Estimates, from a fitted model

For each compound: ML-estimated volume modulus [GPa]; ML-estimated volume per atom [Å^3]; ML-estimated Debye temperature [kelvin]; ML-estimated Young's modulus [GPa]; ML-estimated formation enthalpy [eV/atom]
Ca₂TiO₄ 139, 12.3, 612, 203, -3.4
Na0.71Ca0.46Ti0.54Zn2Ni0.29O6 122, 11.5, 486, 128, -1.8
GdAu2Ge2 102, 19.4, 210, 89, -0.53
HfBi₀.₅₈₀₂C₀.₃₈₆₈ 123, 19.6, 221, 144, -0.75
Mn₀.₉₅Zn₀.₀₅Al₂O₄ 200, 9.9, 700, 229, -3.1
PrIrAl₆ 100, 18.5, 388, 143, -0.59
Zr3Mg0.33In0.77C1.8 137, 16.8, 462, 219, -0.9
Zn₀.₈₉Fe₀.₁₁Se 61, 23, 261, 70, -0.80
RbAlTe₂ 16.4, 36, 144, 22.8, -1.0
MoO₄ 19.3, 15.4, 239, 31.5, -1.3
Ba0.92Cu4Sb8.51Sn3.49 58, 26, 220, 71, -0.21
Mg₂FeBr₆ (Fm-3m) 22.4, 26, 189, 31.4, -1.5
MgV4PdO8 167, 10.8, 504, 157, -2.4
Li₄V₃H₃Se₈ 29.6, 18.8, 222, 39.3, -0.9
Al₆GeSe₁₀ 37.1, 25, 258, 50.0, -1.0
K0.997Rb0.003AlGeO4 53, 15.2, 407, 74, -2.6